Machine-learning estimates, not calculations

ML-r²SCAN+rVV10 gives P6<sub>3</sub>/mmc Mg(10-10) covered by Pm-3m PdCu<sub>3</sub>(111) a work of separation of 2.6 J/m^2.
ML-r²SCAN+rVV10 predicts that Fm-3m Mg<sub>2</sub>Sn(111) covered by I-42d AgAlSe<sub>2</sub>(110) has a work of separation of 0.7 J/m^2.